Learned estimates of DFT results for materials that may not exist (not first-principles results)

Formula	Method	Remark	Ideal work of separation [J/m^2]
Pt$_3$Sn(111)–rock salt-type KBr(110) interface	ML-r²SCAN+rVV10	this method failed a lab check	0.5
Rh(001)–FeSi-type CoSi(110) interface	ML-r²SCAN+rVV10	this method failed a lab check	4.6
TiN(001) on TaB(101) (CrB structure)	ML-r²SCAN+rVV10	this method failed a lab check	2.5
Pt$_3$Sn(111)–rutile-type MgF$_2$(100) interface	ML-r²SCAN+rVV10	this method failed a lab check	0.3
Ca(111) on Si-ended RuSi(111) (caesium chloride structure)	ML-r²SCAN+rVV10	this method failed a lab check	2.5
AgMg(110) on Co-ended CoSi(111) (FeSi structure)	ML-r²SCAN+rVV10	this method failed a lab check	2.4
Na(110) on TiB(101) (FeB structure)	ML-r²SCAN+rVV10	this method failed a lab check	1.3
Sr(111) on Al-ended LiAlO2(101) (γ-LiAlO2 structure)	ML-r²SCAN+rVV10	this method failed a lab check	1.7